Tb2SiO4(CO3) (P-1); ML-HSE06; electronic part of the relative permittivity (εel): 3.24
Al0.6875In0.3125N/Ga0.9375Al0.0625N heterojunction, coherently strained to (0001)-oriented GaN; ML-HSE06 + SOC (remark: this method failed a lab check); valence band lineup (In0.3125Al0.6875N measured from Al0.0625Ga0.9375N): 0.05 eV
Ba0.5Sr0.5Zr0.5Ti0.5O3/LaScO3 heterojunction, coherently strained to (001)-oriented BaSn0.5Ti0.5O3; an ML model of a dielectric-dependent hybrid + SOC (remark: this method failed a lab check); valence band lineup (Ba0.5Sr0.5Zr0.5Ti0.5O3 measured from LaScO3): -0.08 eV
Tl2C2O5 (C2/m); ML-r2SCAN+U+rVV10; modulus of rigidity (G): 9.5 GPa
(010)-oriented Pt7NaRb2 surface (Cmmm); ML-r2SCAN; surface energy per unit area: 0.73 J/m²
Sn4ZrTi3O12 (I4mm), neutral Ti vacancy, Ti-rich; ML-r2SCAN; formation energy E_f: 10.14 eV
ZrC(100)–1L-GaS interface; ML-r2SCAN+rVV10 with HSE06 band edges (remark: this method failed a lab check); electron injection barrier: 0.35 eV
(010)-oriented SnY2BaSe6 surface (Cmc21), from the bulk band edges; ML-HSE06; ionization energy: 5.95 eV
Ge12Pd4Se11S5 (R3); ML-r2SCAN+rVV10; E_form: -0.29 eV per atom
Cd10Al4Te15S (P21); ML-r2SCAN; modulus of rigidity (G): 15.1 GPa
Sr3V2O8 (R-3m); ML-r2SCAN+rVV10; direction-averaged phonon thermal conductivity of the isotopically pure crystal at 300 K from the Boltzmann transport equation with r2SCAN: 1.32 W/(m K)
Ga5Rh3Y2 (Ibam); ML-r2SCAN; E_form: -0.86 eV per atom
a-Si0.67Mg0.33O1.26N0.28; ML-r2SCAN+rVV10 (remark: a learned potential made the glass); energy of formation: -2.60 eV per atom
Mg2CaBaO2Te2 (P3m1), La on the Ba site; ML-DD-RSH-CAM (remark: further charges may be stable); (+/0) level relative to the valence band maximum: 3.30 eV
Fe3Al2Si3 (P-1), Co on Si's site; ML-r2SCAN with HSE06 band edges (remark: further charges may be stable); (+/0) level relative to the valence band maximum: 0.16 eV
NH6AlP2O6 (P63mc); ML-HSE06; electronic part of the relative permittivity (εel): 2.37